Formula, Space group, System, Theory, Remark, Result
LiLa₄AuO₈, Cmmm, (061) face, an ML model of the study of adsorption in HSE06+D4 (starting from r2SCAN's structures), -, HSE06+D4 adsorption energy of hydrogen -1.05 eV
Ga₀.₃₇₅In₀.₆₂₅P/Ge₀.₈₁₂₅Si₀.₁₈₇₅ on a (001) Si₀.₇₈₁₂₅Ge₀.₂₁₈₇₅ substrate, -, -, ML-HSE06 with spin–orbit coupling, this method failed a lab check, valence-band edge of In₀.₆₂₅Ga₀.₃₇₅P above that of Si₀.₁₈₇₅Ge₀.₈₁₂₅ -0.73 eV